Estimated by a model fitted to DFT

ML-estimated r2SCAN+rVV10 predicts that the InGaO$_3$(10-12)/YOF(0001) interface has a work of separation of 1.1 J m-2.

ML-estimated r2SCAN+rVV10 gives the TiAl(001)/PrCd(111) interface a work of separation of 2.6 J m-2.

ML-estimated r2SCAN+rVV10 gives the YPt$_2$(110)/Mo$_5$Si$_3$(110) interface a work of separation of 3.8 J m-2.

ML-estimated r2SCAN+rVV10 gives the IrGe$_4$(0001)/Cr$_3$C(010) interface a work of separation of 4.3 J m-2.

ML-estimated r2SCAN+rVV10 predicts that the Mg(0001)/HfSiO$_4$(110) interface (remark: this method failed a lab check: work of separation) has a work of separation of 0.7 J m-2.

ML-estimated r2SCAN+rVV10 gives MoSi$_2$(001) (molybdenum disilicide structure) covered by Pd(111) (remark: this method has passed no lab check, and failed one on pairs that react) a work of separation of 4.9 J m-2.

ML-estimated r2SCAN+rVV10 predicts that the ZrMo$_2$(111)/rhombohedral InSe(0001) interface (remark: this method failed a lab check: work of separation) has a work of separation of 2.1 J m-2.

ML-estimated r2SCAN+rVV10 predicts that the BaNb$_4$O$_6$(001)/Ca$_4$Bi$_2$O(001) interface (remark: this method failed a lab check: work of separation) has a work of separation of 0.9 J m-2.

ML-estimated r2SCAN+rVV10 predicts that the HgIn(10-14)/ZrPtGe(100) interface has a work of separation of 2.6 J m-2.

ML-estimated r2SCAN+rVV10 predicts that the Ni(100)/Ba$_2$ZnSb$_2$(110) interface (remark: this method failed a lab check: work of separation) has a work of separation of 1.4 J m-2.

ML-estimated r2SCAN+rVV10 predicts that the Pd$_3$B(001)/Ti$_2$N(110) interface has a work of separation of 4.1 J m-2.

ML-estimated r2SCAN+rVV10 predicts that the β-Co(111)/ZnPtF$_6$(01-12) interface (remark: this method failed a lab check: work of separation) has a work of separation of 0.9 J m-2.

ML-estimated r2SCAN+rVV10 predicts that the hexagonal GaN(10-10)/KCuO$_2$(110) interface has a work of separation of 1 J m-2.

ML-estimated r2SCAN+rVV10 predicts that the Ni$_2$In$_3$(10-10)/Ge(110) interface (remark: this method failed a lab check: work of separation) has a work of separation of 2.1 J m-2.

ML-estimated r2SCAN+rVV10 gives the hexagonal YSi$_2$(10-10)/DyH$_2$(110) interface a work of separation of 1.4 J m-2.

ML-estimated r2SCAN+rVV10 gives the CoSi$_2$(110)/NdHg(110) interface a work of separation of 2.8 J m-2.